crystal; symmetry; functional; estimated band-gap energy [eV]
barium hafnium tin sulfide BaHf2SnS6; Pmc2_1, orthorhombic; ML-HSE; 1.57
europium selenide Eu2Se3; Ia-3, cubic; ML-GW (G0W0@r2SCAN); 0.74